Learned estimates of DFT results for possibly hypothetical materials (not first-principles results).

At the ML-r2SCAN+rVV10 level, Bi3ThNd2As3 [No. 21] shows a density of states at the Fermi level of 0.208 per eV per atom.
According to ML-r2SCAN+rVV10 with HSE06 band edges, O on Si's site in SiO2 [P42/nmc] (in the growth that favours it most) (remark: further charges may be stable) has a defect formation energy at the valence band maximum (q = +2) of 5.52 eV.
According to ML-r²SCAN, Rh9La3SbB2 [No. 164] has a reflectance (λ = 450 nm) of 49.4 %.
At the ML-r²SCAN level, RhCa3Sb2 [No. 62] shows a real part of the relative permittivity at 633 nm of 7.3.
According to ML-r2SCAN+U+rVV10, Pt3CoO8 [No. 166] (300 K) has a median heat-carrier lifetime of 45 ps.
At the ML-r2SCAN+rVV10 level, Sr2MgTe3 [Pnma] shows a gap to the next-higher conduction band of 0.08 eV.
At the ML-r2SCAN with spin–orbit coupling level, BeNa2K2Sb2 [No. 166] shows a valence-band linear Rashba/Dresselhaus spin-splitting coefficient of 0.0000 eV Å.
At the ML-r²SCAN level, W4Si7 [No. 8] shows a formation enthalpy with spin-orbit coupling of -0.22 eV per atom.
At the ML-r2SCAN+rVV10 level, the (021) surface of AuAsS4 [P-1] (from the bulk band edges) shows an electron affinity of 4.84 eV.
At the ML-r²SCAN level, FBi2 [No. 70] shows an elastic modulus (E) of 24.8 GPa.
At the ML-r2SCAN+rVV10 level, TbErP2Se6 [No. 4] shows a C11 of 84 GPa.
At the ML-r²SCAN level, P9BiSb2 [No. 123] shows an absorption cross section per particle volume (C_abs/V) for a small sphere immersed in water, 700 to 1350 nm of 3.22 μm²/μm³.